Estimated by a model fitted to DFT

Task: estimate the ML-predicted HSE06 result for Se at a C site paired with Zn in place of one C atom in 4H-SiC (remark: shallow levels aren't counted).
Answer: ε(+2/+1) referenced to the valence band edge 0.56 eV

Q: What does estimated HSE06 give for Ni on Hf's site next to interstitial H in monoclinic HfO2 (P21/c)?
A: The binding energy (Fermi level at the host's own trapped hole's level) is -0.04 eV.